compound  symmetry  theory  remark  result
Sn(100) on LiF(110) (rock salt structure)  -  ML-r²SCAN+rVV10 with HSE06 band edges  -  barrier height Φ_Bn 6.11 eV
PbZrO3(011) with a Cu2HgSiTe4(110) overlayer  -  ML-r²SCAN+rVV10  this method failed a lab check  work of interfacial separation 0.68 J m⁻²
monolayer GaS on TiC(100)  -  ML-r²SCAN+rVV10 with HSE06 band edges  this method failed a lab check  barrier height Φ_Bn 0.73 eV
Na2Cd6Nb2O17V2  P-3m1  ML-DFT-r2SCAN  -  E_f -2.11 eV atom⁻¹
Mg2Er6CaSe4S8  R-3m  ML-DFT-HSE06  -  electronic dielectric constant 5.37
Cu26O25  Pmmm  ML-DFT-r2SCAN  -  shear modulus 26.3 GPa
RhMn on amorphous HfO2  -  ML-DFT-r2SCAN  a learned potential made the glass; this method failed a lab check  WF_eff 4.41 eV
BaSiAs18O42  Cc  ML-r²SCAN, quasi-harmonic to first order  -  direction-averaged linear expansion coefficient α_L(300 K) computed with the r2SCAN functional 6.7 ppm/K